Machine-learning estimates for materials that may not exist (not calculations).

TiZr2ZnC2 (space group P63/mmc), (0001) surface by ML-DFT-r2SCAN -> surface energy γ 1.64 J/m^2
non-crystalline Ga-La-Hf-O (cation ratio Ga:La:Hf = 74:17:9) by ML-r2SCAN with HSE06's shift (remark: a learned potential made the glass; this method failed a lab check) -> estimated optical gap E_opt from Tauc extrapolation 4.24 eV